Surrogate-model predictions

Formula  Functional  Work of separation [J/m²]
Pm3̄m TmTl(111) on an I4₁/amd Sn(101) substrate  estimated r2SCAN+rVV10  1.93
Pnma Ir₂Si(001) on a Pnma MoGe₂(100) substrate  estimated r2SCAN+rVV10  3.03